trigonal Ho3BiS6 (P3) was studied in ML-r²SCAN and r²SCAN+rVV10, where its highest infrared-active longitudinal optical mode frequency equals 331 1/cm.

Within ML-r2SCAN meta-GGA, monoclinic Al12ZnCr2Cl2O32 (P2_1/c) is found to have a highest infrared-active longitudinal optical mode frequency of 1069 1/cm.